Output of a DFT surrogate for real and hypothetical materials

crystal	method	remark	density ρ [g/cc]
a-HfMgLuOx (Hf:Mg:Lu = 37:33:30)	ML-r²SCAN+rVV10	a learned potential made the glass	7.9
Ni–W–Al amorphous alloy (47 at.% Ni, 29 at.% W and 24 at.% Al)	ML-r2SCAN meta-GGA	a learned potential made the glass	11.2
a-InNbTaAlOx (In:Nb:Ta:Al = 69:22:6:3)	ML-r²SCAN+rVV10	a learned potential made the glass	6.4
a-Si-Ba-O-N (cation ratio Si:Ba = 90:10, N/(N+O) = 0.6)	ML-r²SCAN+rVV10	a learned potential made the glass	3.2
a-Sb–Se–S (16 at.% Sb, 42 at.% Se and 42 at.% S)	ML-r²SCAN+rVV10	a learned potential made the glass	3.8
a-Co–Fe–B–P (47 at.% Co, 6 at.% Fe, 43 at.% B and 4 at.% P)	ML-r2SCAN meta-GGA	a learned potential made the glass	7.3
a-Ge–Si–Sb–Te (27 at.% Ge, 6 at.% Si, 25 at.% Sb and 42 at.% Te)	ML-r²SCAN+rVV10	a learned potential made the glass	5.5
a-Si–Sb–Te (4 at.% Si, 61 at.% Sb and 35 at.% Te)	ML-r²SCAN+rVV10	a learned potential made the glass	5.9
a-La-Zr-O-N (cation ratio La:Zr = 64:36, N/(N+O) = 0.19)	ML-r²SCAN+rVV10	a learned potential made the glass	5.9
amorphous Mg41Te40Ni10Ga9 oxide	ML-r²SCAN+rVV10	a learned potential made the glass	4.8
a-CaTeGeOx (Ca:Te:Ge = 74:20:6)	ML-r²SCAN+rVV10	a learned potential made the glass	3.9
Ga–Cr–Co–Nb amorphous alloy (31 at.% Ga, 30 at.% Cr, 23 at.% Co and 16 at.% Nb)	ML-r2SCAN meta-GGA	a learned potential made the glass	7.7
a-NbZrSiTiOx (Nb:Zr:Si:Ti = 62:20:13:5)	ML-r²SCAN+rVV10	a learned potential made the glass	4.2
amorphous zirconium aluminum tin oxide (Al/(Zr+Al+Sn) = 0.04, Sn/(Zr+Al+Sn) = 0.04)	ML-r²SCAN+rVV10	a learned potential made the glass	5.5
amorphous In33Ag12Te31Se24	ML-r²SCAN+rVV10	a learned potential made the glass	6.0
amorphous Ge25Te50Sn25	ML-r²SCAN+rVV10	a learned potential made the glass	5.8
amorphous Hf72Ti15Zr13 oxide	ML-r²SCAN+rVV10	a learned potential made the glass	8.2
amorphous In57Ge37Cu6 oxide	ML-r²SCAN+rVV10	a learned potential made the glass	5.9
a-LaZrHfOx (La:Zr:Hf = 55:27:18)	ML-r²SCAN+rVV10	a learned potential made the glass	6.6
amorphous Ni51Mg23Ta14B12	ML-r2SCAN meta-GGA	a learned potential made the glass	8.0
a-Sn–As–Sb–Te (15 at.% Sn, 54 at.% As, 11 at.% Sb and 20 at.% Te)	ML-r²SCAN+rVV10	a learned potential made the glass	5.6
amorphous Si71Co24K5 oxide	ML-r²SCAN+rVV10	a learned potential made the glass	2.6
amorphous Al80Mg20 oxynitride with 17% N	ML-r²SCAN+rVV10	a learned potential made the glass	3.0
amorphous Co70Nb18Hf8Si4	ML-r2SCAN meta-GGA	a learned potential made the glass	9.5
amorphous Si50Al34Te16 oxide	ML-r²SCAN+rVV10	a learned potential made the glass	3.0
a-ZnWSiGeOx (Zn:W:Si:Ge = 51:20:21:8)	ML-r²SCAN+rVV10	a learned potential made the glass	5.0
a-AlLaZrOx (Al:La:Zr = 75:12:13)	ML-r²SCAN+rVV10	a learned potential made the glass	4.0
a-Mg-O-N (N/(N+O) = 0.42)	ML-r²SCAN+rVV10	a learned potential made the glass	2.8
amorphous Al50Si31Ta19 oxide	ML-r²SCAN+rVV10	a learned potential made the glass	3.9
amorphous Ta78Hf12Zr10 oxide	ML-r²SCAN+rVV10	a learned potential made the glass	7.6
amorphous aluminum zinc silicon oxide (Zn/(Al+Zn+Si) = 0.12, Si/(Al+Zn+Si) = 0.07)	ML-r²SCAN+rVV10	a learned potential made the glass	3.3
Co–Al–Nb amorphous alloy (78 at.% Co, 15 at.% Al and 7 at.% Nb)	ML-r2SCAN meta-GGA	a learned potential made the glass	8.0